Approximate values from a learned model

## Ag2SiS3 (space group #14), Ag vacancy (V_Ag)
ML-DFT-HSE06 results
remark: further charges may be stable
charge-state transition level (-1/0) under the CBM: 2.29 eV

## Ba2B4Se13 (space group #14), substitutional N impurity at the Se site (N_Se)
ML-DD-RSH-CAM results
remark: further charges may be stable
charge-state transition level (-1/0) under the CBM: 1.45 eV

## orthorhombic dicalcium germanide, substitutional Al impurity at the Ge site (Al_Ge)
ML-r²SCAN with HSE06 band edges results
remark: further charges may be stable
charge-state transition level (-1/0) under the CBM: 0.41 eV

## AgInZrSe3 (space group Cmcm), Zr vacancy
ML-r²SCAN with HSE06 band edges results
remark: further charges may be stable
charge-state transition level (-1/0) under the CBM: 0.73 eV

## TlCd2LiSe4 (space group #121), Li on the Cd site (Li_Cd)
ML-r²SCAN+rVV10 with HSE06 band edges results
remark: further charges may be stable
charge-state transition level (-1/0) under the CBM: 1.35 eV

## Y7LaO12 (space group #15), substitutional Al impurity at the La site (Al_La)
ML-r²SCAN with HSE06 band edges results
remark: further charges may be stable
charge-state transition level (-1/0) under the CBM: 0.50 eV

## CdZn3Se4 (space group P-4m2), As on Se's site
ML-DFT-HSE06 results
remark: further charges may be stable
charge-state transition level (-1/0) under the CBM: 1.42 eV

## LaSrAsSe (space group #160), As on the Se site (As_Se)
ML-DFT-HSE06 results
remark: further charges may be stable
charge-state transition level (-1/0) under the CBM: 1.30 eV

## Ga2HgS2 (space group #166), Hg on the S site (Hg_S)
ML-r²SCAN+rVV10 with HSE06 band edges results
remark: further charges may be stable
charge-state transition level (-1/0) under the CBM: 0.57 eV

## TiKS2F (space group #11), interstitial S (S_i)
ML-r²SCAN with HSE06 band edges results
remark: further charges may be stable
charge-state transition level (-1/0) under the CBM: 0.23 eV

## gadolinium oxysulphide (space group #164), O on the S site (O_S)
ML-DFT-HSE06 results
remark: further charges may be stable
charge-state transition level (-1/0) under the CBM: 0.09 eV

## Hf2N2S (space group #71), interstitial N (N_i)
ML-r²SCAN with HSE06 band edges results
remark: further charges may be stable
charge-state transition level (-1/0) under the CBM: 2.14 eV